Formula	Functional	Remark	Unrelaxed work of separation [J/m²]
Zr₃Os in contact with SiO₂	ML-r2SCAN	a learned potential made the glass	2.8